Estimated by a model fitted to DFT

- cubic LaSe (100) on top of hexagonal AlB₂ (101̄2): ML-predicted r²SCAN+rVV10 work of separation 2 J/m²
- orthorhombic W₂C (010) on top of cubic SrZrO₃ (110): ML-predicted r²SCAN+rVV10 (remark: this method failed a lab check: work of separation) work of separation 2.3 J/m²
- orthorhombic CuSe₂ (101) on top of cubic AuZn (110): ML-predicted r²SCAN+rVV10 work of separation 1 J/m²
- La (111) deposited on TiO₂ (100) (rutile structure): ML-predicted r²SCAN+rVV10 (remark: this method failed a lab check: a work of adhesion's change between two substrates) work of separation 2.1 J/m²
- hexagonal Ho (101̄0) on top of cubic TaN (100): ML-predicted r²SCAN+rVV10 work of separation 2.8 J/m²
- I4/mmm K2HgO2(001) on P63mc GaN(11-20): ML-predicted r²SCAN+rVV10 work of separation 0.8 J/m²
- Ag(001) on TiSi(210) (FeB structure): ML-predicted r²SCAN+rVV10 (remark: this method has passed no lab check, and failed one on pairs that react) work of separation 2.1 J/m²
- cubic CoAl (100) on top of rhombohedral PtCoO₂ (112̄0): ML-predicted r²SCAN+rVV10 work of separation 3.6 J/m²
- R32 Ni3Se2(10-11) on Fm-3m TbAs(100): ML-predicted r²SCAN+rVV10 work of separation 1.4 J/m²
- tetragonal FePd (001) on top of cubic TmIn₃ (111): ML-predicted r²SCAN+rVV10 work of separation 2.8 J/m²
- orthorhombic YFeO₃ (001) on top of trigonal Si₃N₄ (101̄0): ML-predicted r²SCAN+rVV10 work of separation 4.6 J/m²
- Pm-3n Mo3Si(111) on Fm-3m Pt(111): ML-predicted r²SCAN+rVV10 work of separation 4.9 J/m²
- Fd-3m Lu2Ti2O7(100) on Pca21 HfO2(100): ML-predicted r²SCAN+rVV10 work of separation 2.4 J/m²
- orthorhombic OsAs₂ (010) on top of cubic SrO (100): ML-predicted r²SCAN+rVV10 work of separation 0.5 J/m²
- cubic Ni₃Si (111) on top of rhombohedral RbSmS₂ (0001): ML-predicted r²SCAN+rVV10 (remark: this method failed a lab check: work of separation) work of separation 0.4 J/m²
- cubic Pd (110) on top of hexagonal MoSe₂ (0001): ML-predicted r²SCAN+rVV10 (remark: this method failed a lab check: work of separation) work of separation 1.5 J/m²
- Rh (111) deposited on Mo-terminated Mo₃Si (001) (A15 structure): ML-predicted r²SCAN+rVV10 (remark: this method has passed no lab check, and failed one on pairs that react) work of separation 4.4 J/m²
- monoclinic NbAs₂ (101̄) on top of trigonal HfTe₂ (0001): ML-predicted r²SCAN+rVV10 work of separation 0.4 J/m²
- P6/mmm NdGa2(10-12) on P-6m2 ZrTe(10-10): ML-predicted r²SCAN+rVV10 work of separation 1.2 J/m²
- cubic Sr₃SnO (100) on top of cubic TbAs (100): ML-predicted r²SCAN+rVV10 work of separation 1.2 J/m²
- orthorhombic CoB (210) on top of cubic Co (100): ML-predicted r²SCAN+rVV10 work of separation 4.2 J/m²
- tetragonal Gd₂BiO₂ (101) on top of orthorhombic Sr₃SiO (100): ML-predicted r²SCAN+rVV10 (remark: this method failed a lab check: work of separation) work of separation 1.4 J/m²
- orthorhombic K₂SO₄ (001) on top of tetragonal SeO₂ (100): ML-predicted r²SCAN+rVV10 work of separation 0.2 J/m²
- Cmc21 Y3GaO6(110) on Fdd2 Au2O3(010): ML-predicted r²SCAN+rVV10 work of separation 2 J/m²
- orthorhombic Ir₃Si₄ (100) on top of tetragonal TmOI (001): ML-predicted r²SCAN+rVV10 (remark: this method failed a lab check: work of separation) work of separation 0.6 J/m²
- orthorhombic TiGe₂ (111) on top of tetragonal La₂BiO₂ (103): ML-predicted r²SCAN+rVV10 work of separation 1.1 J/m²
- Ce (111) deposited on NaTaO₃ (120) (orthorhombic perovskite structure): ML-predicted r²SCAN+rVV10 (remark: this method failed a lab check: a work of adhesion's change between two substrates) work of separation 1.9 J/m²
- monoclinic TaSb₂ (101̄) on top of cubic Co (110): ML-predicted r²SCAN+rVV10 work of separation 2.7 J/m²
- Au(001) on V-ended V3Si(001) (A15 structure): ML-predicted r²SCAN+rVV10 (remark: this method has passed no lab check, and failed one on pairs that react) work of separation 3.6 J/m²
- P42/mnm MoO2(001) on Pm-3m YAg(100): ML-predicted r²SCAN+rVV10 work of separation 4.2 J/m²
- trigonal IrGe₄ (0001) on top of cubic Na (111): ML-predicted r²SCAN+rVV10 work of separation 1.4 J/m²
- orthorhombic ZrTe₅ (010) on top of tetragonal Ba₂ZnN₂ (101): ML-predicted r²SCAN+rVV10 (remark: this method failed a lab check: work of separation) work of separation 0.6 J/m²